Estimated by a model fitted to DFT

formula	symmetry	system	theory	remark	result
bulk hexagonal BN	-	Ca_B-Ge_B pair	ML-estimated HSE06	shallow levels aren't counted	+1/0 thermodynamic level (from VBM) 1.42 eV
hexagonal La2O3	-	Al_La substitutional defect and substitutional S on the O site side by side	ML-estimated HSE06	shallow levels aren't counted	+2/0 level relative to the VBM 2.12 eV
3C-SiC	F-43m	Pt on Si's site next to Se on C's site	estimated HSE06	shallow levels aren't counted	E(+2/+1) − E_VBM 0.2 eV
wurtzite GaN	P63mc	1NN complex of the Ga_i defect with the K_i defect	estimated HSE06	shallow levels aren't counted	transition level above valence band (+4/+2) 1.55 eV
monoclinic HfO2	P21/c	Cu_i-Li_i complex	ML-predicted HSE06	shallow levels aren't counted	transition level above valence band (+3/+2) 2.11 eV
HfZrO4	Pc	Ge on the Zr site beside an Al_Hf substitution, an ordered alloy	estimated HSE06	shallow levels aren't counted	location of ε(0/-1) above the valence band edge 1.07 eV
β-Ga2O3	-	single Na atom replacing Ga and a single As atom replacing Ga on neighbouring sites	ML-predicted HSE06	shallow levels aren't counted	ε(+2/+1) − E_V 0.52 eV
bulk 2H-MoS2	-	nearest-neighbor pair of P in place of one Mo atom and a Ca atom occupying a Mo site	ML-HSE06	shallow levels aren't counted	ε(-2/-3) above the valence band maximum 1.31 eV
monoclinic ZrO2	P21/c	La on Zr's site next to a vacancy of Zr	surrogate HSE06	shallow levels aren't counted	transition level above valence band (-3/-5) 2.4 eV
bixbyite Sc2O3	-	Zn on Sc's site next to interstitial Sc	ML-estimated HSE06	shallow levels aren't counted	position of the -1/-2 level above the VBM 5.63 eV
2H-AlN	-	Ba_Al-N_i pair	ML-HSE06	shallow levels aren't counted	-1/-2 ionization level above the VBM 3.48 eV
fluorite CaF2	-	O_F-Te_F pair	estimated HSE06	shallow levels aren't counted	transition level above valence band (+6/+5) 0.37 eV
α-quartz SiO2	-	interstitial O atom in the first coordination shell of Zn substituting for Si	ML-HSE06	shallow levels aren't counted	location of ε(0/-1) above the valence band edge 2.07 eV
wurtzite ZnO	P63mc	complex of a single Zn atom replacing O and a vacancy on the Zn sublattice at nearest-neighbour separation	surrogate HSE06	shallow levels aren't counted	+3/+2 level, VBM-referenced 0.74 eV
zinc-blende SiGe	-	N replacing a Si atom beside a C atom occupying a Si site, an ordered alloy	estimated HSE06	shallow levels aren't counted	+1/0 level, VBM-referenced 0.27 eV
ceria (CeO2)	Fm-3m	Co interstitial and a single N interstitial on neighbouring sites	ML-estimated HSE06	shallow levels aren't counted	E(+4/+3) − E_VBM 1.49 eV